Approximate values: calculated results with some random noise added.

The table lists the approximate r²SCAN ideal work of separation with unrelaxed surfaces for crystalline Zr3TaN4 on amorphous ZrO2 with 4.5 O/nm² between them (remark: a learned potential made the glass) as about 5.6 J/m2.
The short answer is that the approximate r²SCAN with hybrid band edges hole barrier height for amorphous Si0.5Sn0.5O1.71N0.19 on GaN (remark: a learned potential made the glass) is about 0.55 eV.
We report the approximate HSE06 binding energy E_b for neutral defects (positive if bound) for the complex formed by a substitutional Ti impurity at the Zr site and a substitutional La impurity at the Zr site in monoclinic ZrO2 as about 0.11 eV.
For Al0.75Ga0.25As0.4375P0.5625/In0.0625Al0.9375As on GaAs(001), the valence band lineup (first layer measured from the second layer) expected from approximate HSE06 with spin–orbit coupling is about -0.27 eV.
Question: For the complex formed by a missing O atom and a substitutional W impurity at the Hf site in ordered Hf0.5Zr0.5O2 (No. 7, ordered alloy structure), what is the binding energy E_b for Fermi level at the host's own trapped hole's level (positive if bound) in approximate HSE06? Answer: about 0.22 eV.
The predicted impurity segregation energy from the bulk for substitutional Se on Si site 2 of plane 2, with 4 Si nearest neighbors, in sample 4 of an amorphous Ni0.50Si0.50 contact to Si, using approximate r²SCAN (VASP, unrelaxed, k points: 4), is -1.47 eV.
For the complex formed by a missing Al atom and a substitutional Zr impurity at the Al site in wurtzite AlN, approximate r²SCAN gives the donor level (0/+) above E_v as about 0.67 eV.
